Surrogate-model predictions

Formula & Symmetry & System & Method & Result \\
\hline
β-Si3N4 & P63/m & In on Si's site next to interstitial O & ML-estimated hybrid DFT (HSE06) & pairing energy (positive means attraction) for In$_{\mathrm{Si}}^{0}$ + O$_{\mathrm{i}}^{+}$ → (In$_{\mathrm{Si}}$-O$_{\mathrm{i}}$)$^{+}$ 0.79 eV \\
fluorite calcium fluoride & - & Ag-Y pair (Ag$_{\mathrm{Ca}}$–Y$_{\mathrm{Ca}}$) & surrogate hybrid DFT (HSE06) & pairing energy (positive means attraction) for Ag$_{\mathrm{Ca}}^{-}$ + Y$_{\mathrm{Ca}}^{0}$ → (Ag$_{\mathrm{Ca}}$-Y$_{\mathrm{Ca}}$)$^{-}$ 0.67 eV \\
quartz (silicon dioxide) & P3$_2$21 & N-vacancy pair (N$_{\mathrm{O}}$–Vac$_{\mathrm{Si}}$) & ML-predicted hybrid DFT (HSE06) & pairing energy (positive means attraction) for p-type limit, E$_F$ = E$_v$ 4.84 eV \\
magnesia (MgO) & Fm-3m & Sr-vacancy pair (Sr$_{\mathrm{Mg}}$–Vac$_{\mathrm{Mg}}$) & surrogate hybrid DFT (HSE06) & pairing energy (positive means attraction) for Sr$_{\mathrm{Mg}}^{0}$ + Vac$_{\mathrm{Mg}}^{-}$ → (Sr$_{\mathrm{Mg}}$-Vac$_{\mathrm{Mg}}$)$^{-}$ 0.79 eV \\
2H-tungsten diselenide & P6$_3$/mmc & Mg-Re pair (Mg$_{\mathrm{W}}$–Re$_{\mathrm{W}}$) & ML-estimated hybrid DFT (HSE06) & pairing energy (positive means attraction) for p-type limit, E$_F$ = E$_v$ 0.31 eV \\
wurtzite AlN & P63mc & Ge on Al's site next to interstitial Ni & ML-hybrid DFT (HSE06) & pairing energy (positive means attraction) for Ge$_{\mathrm{Al}}^{+}$ + Ni$_{\mathrm{i}}^{+}$ → (Ge$_{\mathrm{Al}}$-Ni$_{\mathrm{i}}$)$^{2+}$ -0.63 eV \\
3C-SiC & F-43m & Ge on C's site next to interstitial Co & estimated hybrid DFT (HSE06) & pairing energy (positive means attraction) for p-type limit, E$_F$ = E$_v$ 0.02 eV \\
cubic Sc2O3 & Ia-3 & Mg on Sc's site next to Sn on Sc's site & ML-hybrid DFT (HSE06) & pairing energy (positive means attraction) for Mg$_{\mathrm{Sc}}^{-}$ + Sn$_{\mathrm{Sc}}^{+}$ → (Mg$_{\mathrm{Sc}}$-Sn$_{\mathrm{Sc}}$)$^{0}$ 0.31 eV \\
β-gallium(III) oxide & - & Ti-Co pair (Ti$_{\mathrm{Ga}}$–Co$_{\mathrm{i}}$) & ML-predicted hybrid DFT (HSE06) & pairing energy (positive means attraction) for E$_F$ = E$_v$ + E$_g$/2 -0.9 eV \\
theta-aluminum oxide & C2/m & Ba-P pair (Ba$_{\mathrm{Al}}$–P$_{\mathrm{Al}}$) & surrogate hybrid DFT (HSE06) & pairing energy (positive means attraction) for Ba$_{\mathrm{Al}}^{+}$ + P$_{\mathrm{Al}}^{2+}$ → (Ba$_{\mathrm{Al}}$-P$_{\mathrm{Al}}$)$^{3+}$ -0.14 eV \\
ferroelectric orthorhombic hafnia & - & Li-Sn pair (Li$_{\mathrm{Hf}}$–Sn$_{\mathrm{Hf}}$) & surrogate hybrid DFT (HSE06) & pairing energy (positive means attraction) for Li$_{\mathrm{Hf}}^{3-}$ + Sn$_{\mathrm{Hf}}^{0}$ → (Li$_{\mathrm{Hf}}$-Sn$_{\mathrm{Hf}}$)$^{3-}$ 0.22 eV \\
hexagonal lanthana & P-3m1 & C-Y pair (C$_{\mathrm{La}}$–Y$_{\mathrm{La}}$) & ML-hybrid DFT (HSE06) & pairing energy (positive means attraction) for neutral defects 0.36 eV \\